Estimated by a model fitted to DFT

## zincblende gallium monoarsenide, C_As–Ta_Ga
ML-estimated DFT-HSE06 results
association energy (isolated defects minus complex) for (C_As–Ta_Ga)⁻ from C_As⁻ + Ta_Ga⁰: 0.12 eV

## m-zirconium(IV) oxide, As_Zr–H_i
ML-predicted DFT-HSE06 results
association energy (isolated defects minus complex) for Fermi level at the host's own trapped hole's level: 0.26 eV